Estimates, from a fitted model

Columns: ML-estimated Young's modulus [GPa]; ML-estimated heat conductivity [W/(m K)]; ML-estimated incompressibility [GPa]; ML-estimated highest optical mode frequency [cm⁻¹]
Yb3Ni2B2N3 = 188, 9.4, 150, 985
Hf0.03Zr0.97N0.935 = 386, 70, 230, 514
V0.3Hf0.7N0.97 (No. 225) = 357, 11.7, 250, 603
HgLi2O2 = 61, 4.37, 53, 739
Ag2O0.95S0.05 = 24.7, 1.61, 75, 567
AlGe4La6Sb = 87, 1.05, 61, 259